Predictions of a model fitted to DFT for known or invented materials:

monoclinic V5P3Pd3Pb3S6O3 (C2) (for T = 300 K) was studied in ML-r²SCAN, where its lattice contribution to thermal conductivity in the isotopically pure limit equals 1.42 W m-1 K-1. Within ML-r²SCAN, trigonal SnSi9C10 (P3m1) (temperature: 300) is found to have an isotope-pure κph at T = 300 K, averaged over directions (BTE, r2SCAN) of 200 W m-1 K-1. monoclinic Rb5Tc2O6 (C2/c) was studied in ML-HSE06, where its predicted Eg equals 1.55 eV. Within ML-r²SCAN+rVV10, the (Ga_Zn + Zn_Ga) defect complex in orthorhombic Ca7Zn5Ga3Bi14 (Pmmm) (charge: 0) is found to have a formation energy of a pair of neighbouring anti-site defects of 0.06 eV. Within ML-r²SCAN+rVV10, a (011) slab of orthorhombic sodium rhodanide (Pnma) is found to have an ionization energy of 6.15 eV. 2L-CuF(OH) was studied in ML-r²SCAN+rVV10 (remark: this method failed a lab check), where its separation work equals 0.862 J/m2. Within ML-r²SCAN, BaCl2·H2O (Pnma) (remark: without LO-TO splitting) is found to have a highest optical phonon frequency at Γ of 3754 cm⁻¹. Within ML-r²SCAN with HSE06 band edges, La-site vanadium in orthorhombic La3AlO6 (Cmc21) (remark: further charges may be stable) is found to have a trap level Et − Ev (+1/0) of 3.08 eV. Within ML-r²SCAN, Ca2SnON2 (I-4m2) is found to have an electronic part of the relative permittivity at the r²SCAN level of 5.15. amorphous SiO2/HfO2 with a mixed-oxide dipole layer (50% Cs, 50% Mg) was studied in ML-r²SCAN (remark: a learned potential made the glass; this method failed a lab check; the HfO2 is largely crystalline), where its ΔVT equals -1.381 V. Within an ML model of a dielectric-dependent hybrid with spin–orbit coupling, PbTiO3/KNbO3 on Ba0.5Sr0.5Sn0.25Ge0.75O3(001) (remark: this method failed a lab check) is found to have a CBM of the second layer relative to the first layer of -0.56 eV. Within ML-HSE06 with spin–orbit coupling, Hg0.4375Cd0.5625S0.375Se0.625/InxAl1−xAs (x = 0.8125) on InP(001) (remark: this method failed a lab check) is found to have a VBM of the first layer relative to the second layer of -0.53 eV. A (01-12) slab of rhombohedral La4Pt2I (R-3m) was studied in ML-r²SCAN+rVV10, where its vacuum work function equals 2.75 eV. Within ML-r²SCAN, α-KAl(NH2)4 is found to have a me* of 0.48 m₀. Within ML-r²SCAN, a dilute Sr solute in Al (P63/mmc) is found to have a solution energy relative to the elemental solute of 1.43 eV. Sr7Ga13NiPd (P-6m2) was studied in ML-r²SCAN, where its shear modulus of elasticity equals 31.1 GPa. Within ML-r²SCAN, non-crystalline SiO2-La2O3-Y2O3 (13.8 mol% La2O3 and 11.9 mol% Y2O3, balance SiO2) (remark: a learned potential made the glass) is found to have an energy of formation per atom of -3.28 eV atom⁻¹. A (212) slab of tetragonal La2YCBi (P4/mmm) was studied in ML-r²SCAN, where its fluorine adsorption energy calculated with the r²SCAN functional equals -3.24 eV. orthorhombic LiBe3BS5 (C2221) (temperature: 300) was studied in ML-r²SCAN, where its isotope-pure κph at T = 300 K, averaged over directions (BTE, r2SCAN) equals 26.2 W m-1 K-1. Within ML-HSE06 with spin–orbit coupling, MgS1−xTex (x = 0.125)/Al0.875Ga0.125As0.5Sb0.5 on InP(110) (remark: this method failed a lab check) is found to have a VBM of the first layer relative to the second layer of -1.76 eV. Within ML-r²SCAN with hybrid band edges, amorphous P0.8Hf0.2O2.4 on 4H-SiC (remark: a learned potential made the glass; this method failed a lab check) is found to have a conduction band offset (CBO, the insulator relative to the semiconductor) of 4.10 eV. Within ML-r²SCAN+rVV10, non-crystalline Te57Se30Ge13 (remark: a learned potential made the glass) is found to have an E-modulus of 17.3 GPa. Within ML-r²SCAN, a dilute Si solute in W (Im-3m) is found to have a solution energy relative to the elemental solute of 0.53 eV. Zr dissolved in Ag at 900 K was studied in ML-r²SCAN, where its Gibbs energy of GB segregation equals -0.12 eV.